Surrogate-model predictions

At the ML-r2SCAN+rVV10 level, tetragonal TiSb$_2$(101)/tetragonal ScVO$_4$(110) (remark: this method failed a lab check: work of separation) shows a work of separation of 1.02 J/m².
At the ML-r2SCAN+rVV10 level, cubic RuAl(110)/tetragonal Cu$_2$HgSiTe$_4$(001) (remark: this method failed a lab check: work of separation) shows a work of separation of 1.86 J/m².
According to ML-r2SCAN+rVV10, Ni(111)/N-terminated TaN(0001) (tungsten carbide type) (remark: this method has passed no lab check, and failed one on pairs that react) has a work of separation of 3.66 J/m².
According to ML-r2SCAN+rVV10, hexagonal Ti(0001)/cubic BaSnO$_3$(110) (remark: this method failed a lab check: work of separation) has a work of separation of 4.08 J/m².
According to ML-r2SCAN+rVV10, Pm-3m TmIn3(100) on P42/mnm SnO2(110) (remark: this method failed a lab check: work of separation) has a work of separation of 2.43 J/m².
At the ML-r2SCAN+rVV10 level, cubic VIr$_3$(111)/hexagonal La(0001) shows a work of separation of 3.79 J/m².
According to ML-r2SCAN+rVV10, cubic SrTiO$_3$(110)/hexagonal LiO(11-20) has a work of separation of 1.85 J/m².
At the ML-r2SCAN+rVV10 level, cubic Li(110)/cubic Si(111) (remark: this method failed a lab check: work of separation) shows a work of separation of 2.47 J/m².
At the ML-r2SCAN+rVV10 level, cubic DyH$_2$(111)/hexagonal Ru$_7$B$_3$(0001) shows a work of separation of 3.5 J/m².
According to ML-r2SCAN+rVV10, orthorhombic GdAlO$_3$(110)/rhombohedral GaGeTe(0001) has a work of separation of 0.34 J/m².
At the ML-r2SCAN+rVV10 level, Cmcm SrSn(111) on Pm-3m MgAu(110) shows a work of separation of 1.28 J/m².
According to ML-r2SCAN+rVV10, tetragonal AuBr(001)/rhombohedral Cs$_2$O(10-14) has a work of separation of 0.56 J/m².
At the ML-r2SCAN+rVV10 level, cubic NaF(100)/tetragonal NdSF(001) shows a work of separation of 0.35 J/m².
According to ML-r2SCAN+rVV10, cubic Au(111)/orthorhombic RuP$_2$(010) (remark: this method failed a lab check: work of separation) has a work of separation of 2.1 J/m².
At the ML-r2SCAN+rVV10 level, cubic Bi$_2$Ru$_2$O$_7$(100)/cubic Ta$_3$Al$_2$C(100) shows a work of separation of 4.7 J/m².
According to ML-r2SCAN+rVV10, I41md NbP(001) on I4/mmm BaO2(001) (remark: this method failed a lab check: work of separation) has a work of separation of 4.13 J/m².
According to ML-r2SCAN+rVV10, cubic HoS(100)/hexagonal TlInS$_2$(10-10) (remark: this method failed a lab check: work of separation) has a work of separation of 0.96 J/m².
According to ML-r2SCAN+rVV10, cubic ScRh$_3$(100)/cubic NdZn(100) has a work of separation of 4.06 J/m².
At the ML-r2SCAN+rVV10 level, orthorhombic MoP$_2$(010)/cubic PrHg(110) shows a work of separation of 2.16 J/m².
According to ML-r2SCAN+rVV10, cubic Ag(111)/hexagonal Ti$_2$GaN(0001) has a work of separation of 3.68 J/m².
At the ML-r2SCAN+rVV10 level, hexagonal CrSi$_2$(10-10)/cubic ZrO$_2$(110) shows a work of separation of 1.99 J/m².
At the ML-r2SCAN+rVV10 level, TiO$_2$(101) (I4$_1$/amd)/monoclinic Te$_2$O$_5$(001) shows a work of separation of 0.79 J/m².
At the ML-r2SCAN+rVV10 level, cubic TiC(100)/cubic Mo$_3$Al$_2$C(100) shows a work of separation of 3.44 J/m².
According to ML-r2SCAN+rVV10, cubic NdHg(100)/hexagonal Mg(0001) has a work of separation of 1.52 J/m².